{"compound": "Na4MgGe2Se6", "space_group": "C2", "method": "ML-r²SCANh", "ΔE_f [eV per atom]": -1.07}